| Crystal | Method | Remark | Unrelaxed work of separation [J/m²] |
|---|---|---|---|
| MnSi on amorphous ZrO2 with 7 O/nm² between them | ML-r2SCAN | a learned potential made the glass | 2.98 |
| FeNi on a-Al2O3, interfacial oxygen 7 nm⁻² | ML-r2SCAN | a learned potential made the glass | 2.21 |
| Fe3Ag on a-Al2O3 | ML-r2SCAN | a learned potential made the glass | 0.75 |
| crystalline Tc on amorphous HfO2 with 4.5 O/nm² between them | ML-r2SCAN | a learned potential made the glass | 2.30 |
| RhRu on a-HfO2, interfacial oxygen 7 nm⁻² | ML-r2SCAN | a learned potential made the glass | 1.95 |
| Sb3Hf on a-Al2O3 | ML-r2SCAN | a learned potential made the glass | 0.57 |
| Sr3Ni on a-Al2O3 | ML-r2SCAN | a learned potential made the glass | 2.30 |
| BaRe on a-Al2O3 | ML-r2SCAN | a learned potential made the glass | 1.98 |
| Lu3Al on a-Al2O3 | ML-r2SCAN | a learned potential made the glass | 3.88 |
| Ti3P on a-Al2O3 | ML-r2SCAN | a learned potential made the glass | 2.66 |
| crystalline MoNbN2 on a-SiO2 | ML-r2SCAN | a learned potential made the glass | 1.02 |
| Cr3Zr on a-HfO2, interfacial oxygen 4.5 nm⁻² | ML-r2SCAN | a learned potential made the glass | 3.38 |
| crystalline ScZrN2 on amorphous HfO2 | ML-r2SCAN | a learned potential made the glass | 2.14 |
| Mg3Ag on a-ZrO2, interfacial oxygen 4.5 nm⁻² | ML-r2SCAN | a learned potential made the glass | 3.53 |
| Tc3Ru on a-ZrO2 | ML-r2SCAN | a learned potential made the glass | 2.60 |
| crystalline IrRu on a-Al2O3 | ML-r2SCAN | a learned potential made the glass | 1.34 |
| Pd3Hf on a-SiO2 | ML-r2SCAN | a learned potential made the glass | 0.67 |
| Zr3Ba on a-ZrO2 | ML-r2SCAN | a learned potential made the glass | 2.83 |
| crystalline NbTaN2 on a-HfO2, interfacial oxygen 7 nm⁻² | ML-r2SCAN | a learned potential made the glass | 4.37 |
| largely disordered Ba3Ir on a-ZrO2, interfacial oxygen 7 nm⁻² | ML-r2SCAN | a learned potential made the glass | 2.92 |
| AlCd on a-HfSiO4 | ML-r2SCAN | a learned potential made the glass | 0.72 |
| TiBe on a-Al2O3 | ML-r2SCAN | a learned potential made the glass | 3.55 |
| Cu3Ru on a-ZrO2 | ML-r2SCAN | a learned potential made the glass | 1.32 |
| crystalline Pt3AlC4 on amorphous ZrO2 | ML-r2SCAN | a learned potential made the glass | 2.40 |